Rough figures, taken from calculations and perturbed at random.

For the B_Si–N_O center in tetragonal HfSiO4 (I41/amd, no. 141) (remark: B_Si–N_O(+4) has rearranged away from the named sites), the approximate HSE binding energy ((B_Si–N_O)^4+ formed from B_Si^0 + N_O^4+, positive if bound) is 4.4 eV.
Result for the Al_Y–N_O center in cubic Y2O3 (Ia-3, no. 206), approximate r²SCAN level, minimum energy found with respect to the nearest pair for charge -1 and defect–defect distance 4.51 Å: 0.14 eV.
With exchange and correlation described by approximate HSE, the binding energy (neutral pair from neutral constituents, positive if bound) for the C_Si–C_Si center in 3C-SiC (F-43m, no. 216) is -0.8 eV.
This section concerns Si(100) with a CaAl2 overlayer (remark: this method failed its lab check), whose n-type SBH in approximate r2SCAN with HSE06 band edges is -0.25 eV.
[approximate HSE06 + spin-orbit coupling] The barrier height for electrons going from the first layer to the second layer for the AlSb0.125P0.875–Cd0.125Mg0.875S0.875Te0.125 heterointerface grown on Ge(110) (remark: this method failed a lab check: barrier for electrons) is 0.22 eV.
We report the approximate r2SCAN+rVV10 with HSE06 band edges barrier height for electrons going from the bottom layer to the top layer for MgAl2S4/MoTe2 bilayer as about 0.75 eV.
